Formula, Symmetry, Case, Functional, Remark, Result
orthorhombic Cr₄CuSe₈Sn, Pmmm, -, ML-r2SCAN meta-GGA, -, predicted VBM–CBM gap 0.0 eV
tetragonal stannic oxide (SnO₂), P4₂/mnm, point defect Al(Sn), ML-r2SCAN meta-GGA, further charges may be stable, (0/1+) donor level above the valence band 0.5 eV
β-Ga₂O₃/β-AlIn₀.₂₅Ga₀.₇₅O₃ heterojunction on a (010) β-Al₀.₇₅In₀.₂₅GaO₃ substrate, -, -, an ML model of a dielectric-dependent hybrid + spin-orbit coupling, this method failed a lab check, band offset CBM(second layer) − CBM(first layer) 0.6 eV
triclinic Ni₁₂O₂₀SiTi₃, P1̄, -, ML-r²SCAN+U, -, formation energy -1.9 eV atom⁻¹
SrHfPN, P4/nmm, -, ML-HSE06 hybrid DFT, -, predicted VBM–CBM gap 0.6 eV
Y5Si3 on GaN(000-1), -, -, ML-r²SCAN with HSE06 band edges, this method failed a lab check, electron injection barrier 0.7 eV
"melt-quenched amorphous BPH (atomic ratio B:P:H = 28:40:32, ρ = 2.417 g/cm³)", -, -, ML-r2SCAN meta-GGA, a learned potential made the glass, ε_s 14
largely disordered SrZr on amorphous ZrO2 with 7 O/nm² between them, -, -, ML-r2SCAN meta-GGA, a learned potential made the glass, unrelaxed work of adhesion 3.6 J/m^2